Learned estimates of DFT results for possibly hypothetical materials (not first-principles results)

Crystal; Symmetry; Functional; Result
lanthanum rhodium arsenide (La2RhAs4); P-4m2; ML-r2SCAN+rVV10; C33 125 GPa
SnGeO3(TeO3); P3; ML-r2SCAN+U+rVV10; magnetic moment per atom 0.000 μB per atom
Ho8Cr7SbO32; P43212; ML-r2SCAN+U; splitting between the top valence band and the next same-spin band 0.000 eV
Mg2Zr2SnGeIr2; Cmmm; ML-r2SCAN meta-GGA; spectral reflectance R(λ) at 650 nm 49.6 %
beryllium silicon nitride (010) on top of platinum diphosphide (100); -; ML-r2SCAN+rVV10 with HSE06 band edges; barrier height for electrons going from the substrate to the film 2.37 eV
Ta-Pd-Pt-Au compound Ta4Pd18PtAu; P4/mmm; ML-r2SCAN meta-GGA; transverse sound velocity 2.52 km/s
SrAg2SiTe3Se; P1; ML-HSE06 hybrid DFT; RI 2.78
SrY2Ni9; R-3m; ML-r2SCAN meta-GGA; Debye temperature 364 K
Na3YPu2MgTe7; P-1; ML-r2SCAN+rVV10 shifted to the HSE06 gap; direct absorption edge (α = 1 μm⁻¹) 2.08 eV
HAuF6; R-3; ML-r2SCAN meta-GGA; E_ZPE 80 meV/atom
Sn-Zn-Ga compound SnZnGa2; P4/mmm; ML-r2SCAN meta-GGA; spectral reflectance R(λ) at 650 nm 91.1 %
Y3Rh2Cu2P4; P1; ML-r2SCAN meta-GGA; spectral reflectance R(λ) at 633 nm 44.2 %